Predictions of a model fitted to DFT for real and hypothetical materials:

compound  symmetry  system  method  remark  result
Fm-3m KF(100) on P-31m CdAs2O6(10-10), fit 3  -  -  ML-r2SCAN+rVV10 with HSE06 band edges  -  hole barrier from the film into the substrate 1.72 eV
KNaTlSbSe5  I-42m  -  ML-r2SCAN+rVV10, quasi-harmonic to first order  -  r2SCAN-calculated average linear thermal expansivity at T = 300 K 27.1 ×10⁻⁶ K⁻¹
orthorhombic YZr3Al6Ga2Au8  Amm2  -  ML-r2SCAN  -  bulk modulus K 130 GPa
ZrO(C2O4)  P4/nmm  -  ML-r2SCAN+rVV10  -  me* 1.50 m0
In0.375Ga0.625As0.1875P0.8125/In0.375Al0.625As0.75P0.25 on AlAs(001)  -  -  ML-HSE06 + SOC  this method failed a lab check  hole barrier from the first layer into the second layer -0.01 eV
tetragonal Sr2MnTeO6  I4/m  (101) face, from the bulk band edges  ML-r2SCAN+U  -  E_vac − E_VBM 3.32 eV
Na2Mo3Co4  Pnma  -  ML-r2SCAN  -  formation energy per atom 0.26 eV atom⁻¹
CaMoSi6Al2  I4/mmm  (001) surface  ML-r2SCAN  -  surface energy 1.04 J m-2
tetragonal Mg3TaPt12  P4/mmm  -  ML-r2SCAN  -  Drude plasma frequency 4.18 eV
amorphous Si2P2O9 on 4H-SiC  -  -  ML-r2SCAN with hybrid band edges  a learned potential made the glass; this method failed a lab check  conduction band offset (CBO, the insulator relative to the semiconductor) 4.17 eV
Al0.53La0.27Hf0.2Ox glass  -  -  ML-r2SCAN with HSE06's shift  a learned potential made the glass; this method failed a lab check  estimated Tauc band gap 5.88 eV
orthorhombic Sr2RhIrN2  Pmmm  -  ML-r2SCAN  -  estimated bandgap 0.00 eV